At the ML-r²SCAN+rVV10 level, a stack of two InPS4 monolayers (remark: this method failed a lab check) shows a separation work of 0.237 J m⁻².
According to ML-r2SCAN, the (110) surface of Pa2Ta6NbO24 (Cmm2) has a work function Φ of 6.86 eV.
According to ML-r²SCAN+U+rVV10, CoGe2F6 (C2/c) has an E_f of -2.19 eV per atom.
According to ML-r²SCAN+U, Li2Mn5Mo4O16Cl4 (P-1) has a hole effective mass mh* of 14.3 m₀.
At the ML-HSEsol level, Cu2WTe2Se2 (Fmm2) (remark: without LO-TO splitting) shows a top zone-centre optical mode of 298 cm^-1.
At the ML-r²SCAN+rVV10 with HSE06 band edges level, Pm-3m ScF3(100) deposited on I4_1/amd BaCu2O2(001) shows a valence band discontinuity ΔEv (positive if higher in ScF3) of -5.30 eV.
At the ML-r²SCAN+rVV10 level, Fm-3m CaO(100) covered by P4/mmm SrNb4O6(001) (remark: this method failed a lab check) shows an interface separation energy of 0.96 J m⁻².
According to ML-r2SCAN, a CrIr/a-HfSiO4 gate stack, with 7 interfacial O atoms per nm² (remark: a learned potential made the glass; this method failed a lab check) has a Φm,eff of 5.65 eV.
According to ML-HSE06, a zirconium-on-erbium substitution in xenotime erbium phosphate (remark: further charges may be stable; 4f levels left out) has a (+1/0) CTL above the VBM of 5.20 eV.
At the ML-r²SCAN+U level, MgMnF4 (C2/c) (remark: without LO-TO splitting) shows a top zone-centre optical mode of 510 cm^-1.
According to ML-r2SCAN, ScPdAu (I4mm) has a shear modulus μ of 43.3 GPa.
At the ML-r²SCAN+rVV10 level, Pm-3m MgAu(100) covered by R-3m Sb(01-15), fit 4 (remark: this method failed a lab check) shows an interface separation energy of 1.19 J m⁻².